# Estimates from a network trained on simulations for materials that may not exist (not simulated directly)

Co3MoP2O11 in No. 82
functional: ML-r2SCAN+U
estimated band gap: 1.9 eV

K2TlCu2F7 in No. 139
functional: ML-r2SCAN+rVV10
estimated band gap: 0.1 eV

Hf2CuZn3 in No. 25
functional: ML-PBEsol
estimated band gap: 0.0 eV

Ag2MnTeO6 in No. 74
functional: ML-r2SCAN+U+rVV10
estimated band gap: 0.7 eV

RbAcSnS4 in No. 11
functional: ML-r2SCAN+rVV10
estimated band gap: 2.6 eV

ZnMn4S5 in No. 87
functional: ML-r²SCAN
estimated band gap: 1.6 eV

Ba5Ge2Sb in No. 140
functional: ML-r²SCAN
estimated band gap: 0.0 eV

Cr6Ga in No. 166
functional: ML-r²SCAN
estimated band gap: 0.0 eV